Surrogate-model predictions.

We ran ML-r²SCAN+rVV10 with HSE06 band edges on the rhombohedral Ge4As2Te7(0001)/rock-salt KF(100) heterojunction and found that its conduction band offset (Ge4As2Te7 relative to KF) is -4.7 eV.